Predictions of a model fitted to DFT for possibly hypothetical materials.

We ran ML-r2SCAN+rVV10 on amorphous Ga41In26Ge22Hf11 oxide (remark: a learned potential made the glass) and found that its formation energy relative to the pure elements is -2.09 eV atom⁻¹.
We ran ML-r2SCAN+rVV10 on a-Ge32Sb21Si10Se37 (remark: a learned potential made the glass) and found that its formation energy relative to the pure elements is -0.08 eV atom⁻¹.
When a-B77Si10H7Cu6 (2.393 g/cm3) is calculated with ML-r2SCAN+rVV10 (remark: a learned potential made the glass), the formation energy relative to the pure elements is 0.23 eV atom⁻¹.
When amorphous Co73P16Nb3C8 is calculated with ML-r²SCAN (remark: a learned potential made the glass), the formation energy relative to the pure elements is -0.01 eV atom⁻¹.
We ran ML-r2SCAN+rVV10 on a-Sb36Te41Se23 (remark: a learned potential made the glass) and found that its formation energy relative to the pure elements is -0.06 eV atom⁻¹.
We ran ML-r2SCAN+rVV10 on a-C30H31Si30Ta9 (2.180 g/cm3) (remark: a learned potential made the glass) and found that its formation energy relative to the pure elements is -0.02 eV atom⁻¹.
When amorphous Si68Sr32 oxynitride with 19% N is calculated with ML-r2SCAN+rVV10 (remark: a learned potential made the glass), the formation energy relative to the pure elements is -2.73 eV atom⁻¹.
When amorphous Ba64Ti36 oxide is calculated with ML-r2SCAN+rVV10 (remark: a learned potential made the glass), the formation energy relative to the pure elements is -3.27 eV atom⁻¹.
When amorphous Ge7Te36Se57 is calculated with ML-r2SCAN+rVV10 (remark: a learned potential made the glass), the formation energy relative to the pure elements is 0.03 eV atom⁻¹.
When a-Al0.45Hf0.35Zr0.2O1.595N0.12 is calculated with ML-r2SCAN+rVV10 (remark: a learned potential made the glass), the formation energy relative to the pure elements is -3.34 eV atom⁻¹.
We ran ML-r2SCAN+rVV10 on a-Si0.6Ta0.4O1.546N0.436 (remark: a learned potential made the glass) and found that its formation energy relative to the pure elements is -2.50 eV atom⁻¹.
When a-Si39Ga30Se31 is calculated with ML-r2SCAN+rVV10 (remark: a learned potential made the glass), the formation energy relative to the pure elements is -0.19 eV atom⁻¹.
When amorphous 78HfO2–18.3Ga2O3–3.7In2O3 (mol%) is calculated with ML-r2SCAN+rVV10 (remark: a learned potential made the glass), the formation energy relative to the pure elements is -3.15 eV atom⁻¹.
When Ni65Mg25Ta10 metallic glass is calculated with ML-r²SCAN (remark: a learned potential made the glass), the formation energy relative to the pure elements is -0.10 eV atom⁻¹.
When amorphous Si49Hf51 at 2.500 g/cm³ is calculated with ML-r2SCAN+rVV10 (remark: a learned potential made the glass), the formation energy relative to the pure elements is -0.35 eV atom⁻¹.
When amorphous Ti47H46Al7 at 2.972 g/cm³ is calculated with ML-r2SCAN+rVV10 (remark: a learned potential made the glass), the formation energy relative to the pure elements is -0.05 eV atom⁻¹.
We ran ML-r2SCAN+rVV10 on amorphous Si52Ge37Zr11 oxide (remark: a learned potential made the glass) and found that its formation energy relative to the pure elements is -2.56 eV atom⁻¹.
When amorphous 86.4TeO2-6.8Bi2O3-6.8B2O3 (mol%) is calculated with ML-r2SCAN+rVV10 (remark: a learned potential made the glass), the formation energy relative to the pure elements is -1.25 eV atom⁻¹.
We ran ML-r2SCAN+rVV10 on amorphous 76.5WO3–17.6Ta2O5–5.9TiO2 (mol%) (remark: a learned potential made the glass) and found that its formation energy relative to the pure elements is -2.48 eV atom⁻¹.
When a-Si54N32B14 (2.662 g/cm3) is calculated with ML-r2SCAN+rVV10 (remark: a learned potential made the glass), the formation energy relative to the pure elements is -0.41 eV atom⁻¹.
When a-B36Sb13Se51 is calculated with ML-r2SCAN+rVV10 (remark: a learned potential made the glass), the formation energy relative to the pure elements is -0.22 eV atom⁻¹.
When a-Al0.81Mg0.19O0.717N0.459 is calculated with ML-r2SCAN+rVV10 (remark: a learned potential made the glass), the formation energy relative to the pure elements is -2.39 eV atom⁻¹.
We ran ML-r2SCAN+rVV10 on amorphous 34.2Ta2O5–29.5BaO–21.5GeO2–14.8SiO2 (mol%) (remark: a learned potential made the glass) and found that its formation energy relative to the pure elements is -2.94 eV atom⁻¹.
When Fe84Li16 metallic glass is calculated with ML-r²SCAN (remark: a learned potential made the glass), the formation energy relative to the pure elements is 0.14 eV atom⁻¹.
We ran ML-r2SCAN+rVV10 on a-Ge18Sb15Te67 (remark: a learned potential made the glass) and found that its formation energy relative to the pure elements is 0.05 eV atom⁻¹.
We ran ML-r2SCAN+rVV10 on amorphous Si75C25 oxynitride with 28% N (remark: a learned potential made the glass) and found that its formation energy relative to the pure elements is -2.18 eV atom⁻¹.
When amorphous La85Mg15 oxide is calculated with ML-r2SCAN+rVV10 (remark: a learned potential made the glass), the formation energy relative to the pure elements is -3.53 eV atom⁻¹.
We ran ML-r²SCAN on Co75B9Ti8W8 metallic glass (remark: a learned potential made the glass) and found that its formation energy relative to the pure elements is 0.06 eV atom⁻¹.
We ran ML-r2SCAN+rVV10 on amorphous 58.2HfO2–31.9SiO2–9.9Ta2O5 (mol%) (remark: a learned potential made the glass) and found that its formation energy relative to the pure elements is -3.34 eV atom⁻¹.
When a-C73H27 (2.661 g/cm3) is calculated with ML-r2SCAN+rVV10 (remark: a learned potential made the glass), the formation energy relative to the pure elements is 0.38 eV atom⁻¹.
When amorphous 63Ta2O5–37Bi2O3 (mol%) is calculated with ML-r2SCAN+rVV10 (remark: a learned potential made the glass), the formation energy relative to the pure elements is -2.55 eV atom⁻¹.
We ran ML-r2SCAN+rVV10 on a-Ag34In52Se14 (remark: a learned potential made the glass) and found that its formation energy relative to the pure elements is -0.06 eV atom⁻¹.